Estimates, from a fitted model

# ML-estimated electron affinity [eV]; ML-estimated Young's modulus E [gigapascals]; ML-estimated energy gap [eV]; ML-estimated Debye temperature [kelvins]; ML-estimated thermal conductivity κ [W/(m K)]
GdP4, 4.0 90 0.63 349 3.69
Ba2BrF3, 0.40 57 7.55 251 2.02
Ge3Te3Se, 4.3 38 0.77 180 1.93
SrCu2GeTe4, 4.2 45 0.79 197 1.07
CdH2, 2.8 38 3.41 243 3.70
ZnRb2C4S4N4 (Cc, No. 9), 1.9 18 4.54 184 1.29
Zn11Te6Se5, 3.8 69 2.21 247 6.3
BaSiAg2S4, 3.5 49 2.40 223 0.54
NaSi2, 3.1 50 0.93 402 6.7
Ir0.02Ru0.98S2, 4.6 320 1.37 541 18.3
AuO, 6.0 58 1.09 185 8.0
Kr0.9Mg0.1, 1.0 7.2 9.73 92.4 4.00
Ga3Cs2Cl11, 2.3 14 6.05 147 0.71
K0.96Na0.04F, -0.47 41 10.38 329 4.28
Ca3Cr4S9, 4.3 90 1.29 358 2.15
Ag2HfBaS4, 3.4 41 1.98 178 0.58
Ga5Al8As10P3, 4.0 110 2.15 379 12.3
GaMg3N3, 2.6 170 2.90 582 7.1
Sr0.8Sn1.2P2, 3.5 75 1.18 286 1.93
AgCs, 1.7 12 2.31 94.6 1.64
Cs2ZnGeSe4, 2.7 23 2.46 148 0.72
Hg2HfRb2I10, 3.9 14 2.24 92.0 0.279
CoI3, 4.4 21 1.85 122 1.08